Predictions of a model fitted to DFT for possibly hypothetical materials.

We ran ML-r²SCAN+rVV10 on Cs₂AgLuBr₆ in Fm3̄m and found that its energy spacing of the two uppermost valence bands is 0.000 eV.
We ran ML-r²SCAN+rVV10 on TlMgBiBr6 in P312 and found that its energy spacing of the two uppermost valence bands is 0.755 eV.
We ran ML-r²SCAN+rVV10 on C₁₇H₁₁IN₆ in Cc and found that its energy spacing of the two uppermost valence bands is 0.003 eV.
When CaAs₂F₈ in P6₅22 is calculated with ML-r²SCAN+rVV10, the energy spacing of the two uppermost valence bands is 0.036 eV.
We ran ML-DFT (r2SCAN) on BiAl₃P₄ in P4̄3m and found that its energy spacing of the two uppermost valence bands is 0.176 eV.
We ran ML-DFT (r2SCAN) on Na₆Cd₂Pt₂Se₄O₁₇ in C2/m and found that its energy spacing of the two uppermost valence bands is 0.043 eV.
We ran ML-r²SCAN+rVV10 on Cs₆S₂Se in P1 and found that its energy spacing of the two uppermost valence bands is 0.008 eV.
When CsBi₃O₄I₂ in P321 is calculated with ML-DFT (r2SCAN), the energy spacing of the two uppermost valence bands is 0.082 eV.
When C₁₄H₁₃ClO₄ in P1̄ is calculated with ML-r²SCAN+rVV10, the energy spacing of the two uppermost valence bands is 0.022 eV.
We ran ML-DFT (r2SCAN) on LiGaF₄ in P2₁/c and found that its energy spacing of the two uppermost valence bands is 0.010 eV.
We ran ML-DFT (r2SCAN) on Ba₂TeS₅ in C2 and found that its energy spacing of the two uppermost valence bands is 0.350 eV.
We ran ML-r²SCAN+rVV10 on C₆H₈Br₂Cl₄N₄Pd in C2/c and found that its energy spacing of the two uppermost valence bands is 0.001 eV.
We ran ML-DFT (r2SCAN) on Cs2NaCoH6 in P-3m1 and found that its energy spacing of the two uppermost valence bands is 0.000 eV.
We ran ML-DFT (r2SCAN) on FAg(CN)₂ in C2/c and found that its energy spacing of the two uppermost valence bands is 0.057 eV.
We ran ML-r²SCAN+rVV10 on KNa₈Ag₃C₈S₂O₈ in P2₁/c and found that its energy spacing of the two uppermost valence bands is 0.003 eV.
When Ca₆MnSiP₆ in I4̄m2 is calculated with ML-r²SCAN+rVV10, the energy spacing of the two uppermost valence bands is 0.013 eV.